junction between Ca$_{0.5}$Sr$_{0.5}$HfO$_3$ and SrSnO$_3$, pseudomorphic on SrZrO$_3$(001); an ML model of a dielectric-dependent hybrid+SOC (remark: this method failed a lab check); ΔE$_c$ (SrSnO$_3$ relative to Sr$_{0.5}$Ca$_{0.5}$HfO$_3$) -2.54 eV
junction between β-Ga$_{1.5}$In$_{0.5}$O$_3$ and β-Al$_{0.25}$In$_{0.25}$Ga$_{1.5}$O$_3$, pseudomorphic on β-Ga$_2$O$_3$(010); an ML model of a dielectric-dependent hybrid+SOC (remark: this method failed a lab check); ΔE$_c$ (β-Al$_{0.25}$In$_{0.25}$Ga$_{1.5}$O$_3$ relative to β-In$_{0.5}$Ga$_{1.5}$O$_3$) 0.49 eV